Predictions of a model fitted to DFT for materials that may not exist (not calculations)

1. AsGa₂S₄ (P1): ML-HSE06 E_form -0.5 eV atom⁻¹